## monolayer ZrSe2 on Cu3Au(111)
ML-r2SCAN+rVV10 with HSE06 band edges results
remark: this method failed a lab check
E_c − E_F at the interface: 0.23 eV

## IrO2(110)–ML HfS2 interface
ML-r2SCAN+rVV10 with HSE06 band edges results
remark: this method failed a lab check
E_c − E_F at the interface: 0.98 eV

## monolayer ZrS2 on Ni(111)
ML-r2SCAN+rVV10 with HSE06 band edges results
remark: this method failed a lab check
E_c − E_F at the interface: 0.47 eV

## ZrSiSe–ML ZrS3 interface
ML-r2SCAN+rVV10 with HSE06 band edges results
remark: this method failed a lab check
E_c − E_F at the interface: 0.29 eV

## Zn(10-10)–ML PbI2 interface
ML-r2SCAN+rVV10 with HSE06 band edges results
remark: this method failed a lab check
E_c − E_F at the interface: 0.01 eV

## Cu3Au(111)–ML MoSSe (S side down) interface
ML-r2SCAN+rVV10 with HSE06 band edges results
remark: this method failed a lab check
E_c − E_F at the interface: 0.39 eV

## Ti(10-11)–ML SnS interface
ML-r2SCAN+rVV10 with HSE06 band edges results
remark: this method failed a lab check
E_c − E_F at the interface: 0.85 eV

## monolayer MoSi2N4 on Ir(100)
ML-r2SCAN+rVV10 with HSE06 band edges results
remark: this method failed a lab check
E_c − E_F at the interface: 1.28 eV

## monolayer Bi2Se3 on Ru(0001)
ML-r2SCAN+rVV10 with HSE06 band edges results
remark: this method failed a lab check
E_c − E_F at the interface: -0.78 eV

## Rh(110)–ML ZrNCl interface
ML-r2SCAN+rVV10 with HSE06 band edges results
remark: this method failed a lab check
E_c − E_F at the interface: 0.06 eV

## ZrC(100)–ML MoSSe (Se side down) interface
ML-r2SCAN+rVV10 with HSE06 band edges results
remark: this method failed a lab check
E_c − E_F at the interface: 0.47 eV

## monolayer ZrNCl on Hf(10-10)
ML-r2SCAN+rVV10 with HSE06 band edges results
remark: this method failed a lab check
E_c − E_F at the interface: -0.24 eV

## monolayer GeSe on NbC(100)
ML-r2SCAN+rVV10 with HSE06 band edges results
remark: this method failed a lab check
E_c − E_F at the interface: 0.49 eV

## WSi2(110)–ML α-In2Se3 (octahedral In down) interface
ML-r2SCAN+rVV10 with HSE06 band edges results
remark: this method failed a lab check
E_c − E_F at the interface: -0.48 eV

## Sn(100)–ML HfS2 interface
ML-r2SCAN+rVV10 with HSE06 band edges results
remark: this method failed a lab check
E_c − E_F at the interface: 0.28 eV

## monolayer WSe2 on In(101)
ML-r2SCAN+rVV10 with HSE06 band edges results
remark: this method failed a lab check
E_c − E_F at the interface: 0.52 eV

## monolayer h-BN on Ag(100)
ML-r2SCAN+rVV10 with HSE06 band edges results
remark: this method failed a lab check
E_c − E_F at the interface: 2.47 eV

## TaN(110)–ML antimonene interface
ML-r2SCAN+rVV10 with HSE06 band edges results
remark: this method failed a lab check
E_c − E_F at the interface: 0.89 eV

## PdTe2–ML ZrNCl interface
ML-r2SCAN+rVV10 with HSE06 band edges results
remark: this method failed a lab check
E_c − E_F at the interface: 0.28 eV

## Sn(100)–ML GaTe interface
ML-r2SCAN+rVV10 with HSE06 band edges results
remark: this method failed a lab check
E_c − E_F at the interface: 0.64 eV

## monolayer GeS on Cd(10-10)
ML-r2SCAN+rVV10 with HSE06 band edges results
remark: this method failed a lab check
E_c − E_F at the interface: 0.84 eV

## monolayer PbI2 on ZrC(100)
ML-r2SCAN+rVV10 with HSE06 band edges results
remark: this method failed a lab check
E_c − E_F at the interface: -0.33 eV

## Al(110)–ML SnS2 interface
ML-r2SCAN+rVV10 with HSE06 band edges results
remark: this method failed a lab check
E_c − E_F at the interface: 0.89 eV

## monolayer ZrSe2 on Sb(0001)
ML-r2SCAN+rVV10 with HSE06 band edges results
remark: this method failed a lab check
E_c − E_F at the interface: 0.21 eV

## Sb(01-12)–ML WSe2 interface
ML-r2SCAN+rVV10 with HSE06 band edges results
remark: this method failed a lab check
E_c − E_F at the interface: 0.75 eV

## CuZn(110)–ML antimonene interface
ML-r2SCAN+rVV10 with HSE06 band edges results
remark: this method failed a lab check
E_c − E_F at the interface: 0.62 eV

## 1T-TaS2–ML WSe2 interface
ML-r2SCAN+rVV10 with HSE06 band edges results
remark: this method failed a lab check
E_c − E_F at the interface: 1.54 eV

## CoSi2(110)–ML Bi2Te3 interface
ML-r2SCAN+rVV10 with HSE06 band edges results
remark: this method failed a lab check
E_c − E_F at the interface: -0.61 eV

## monolayer α-In2Se3 (tetrahedral In down) on Al(100)
ML-r2SCAN+rVV10 with HSE06 band edges results
remark: this method failed a lab check
E_c − E_F at the interface: 0.33 eV

## ZrSiSe–ML Sb2Te3 interface
ML-r2SCAN+rVV10 with HSE06 band edges results
remark: this method failed a lab check
E_c − E_F at the interface: 0.33 eV

## monolayer TiS3 on Cu3Au(111)
ML-r2SCAN+rVV10 with HSE06 band edges results
remark: this method failed a lab check
E_c − E_F at the interface: 0.19 eV

## Ti2CCl2–ML ZrSe3 interface
ML-r2SCAN+rVV10 with HSE06 band edges results
remark: this method failed a lab check
E_c − E_F at the interface: 0.41 eV